Output of a DFT surrogate for possibly hypothetical materials (not first-principles results):

ML-r2SCAN predicts that BCaF$_{5}$ (space group Amm2, no. 38) has a hole mass of 7.2 m_e.

ML-r2SCAN+rVV10 with HSE06 band edges gives the interface between CuZn (110) and Li$_{3}$PO$_{4}$ (110) (lithiophosphate type) an electron barrier of 4.79 eV.

ML-r2SCAN with HSE06 band edges predicts that N at the O position (NO) in Ge$_{13}$Mg$_{15}$O$_{45}$Sn$_{2}$ (space group P2$_{1}$2$_{1}$2$_{1}$, no. 19) (remark: further charges may be stable) has a transition level above valence band (+1/0) of 0.88 eV.

ML-r2SCAN+rVV10 gives the (010) surface of Ag2ZnSiSe4 (space group Pc) an ionization potential of 5.88 eV.

ML-PBEsol predicts that the (132) surface of Sr15Ga2B2N14 (space group Cmmm) has an ionization potential of 2.12 eV.

ML-DD-RSH-CAM gives Li on Ca's site in Ca3In2Si3O12 (space group Ia-3d) (remark: further charges may be stable) a transition level above valence band (0/-1) of 2.42 eV.

an ML model of a dielectric-dependent hybrid + spin-orbit coupling gives the β-Al$_{1.25}$In$_{0.25}$Ga$_{0.5}$O$_{3}$–β-Al$_{1.25}$In$_{0.5}$Ga$_{0.25}$O$_{3}$ heterointerface on β-Al$_{0.75}$In$_{0.25}$GaO$_{3}$(001) (remark: this method failed a lab check) an electron barrier from the first layer into the second of -0.22 eV.

ML-r2SCAN predicts that the (0001) surface of ThHf2N2 (space group R-3m) has a surface energy of 2.02 J/m2.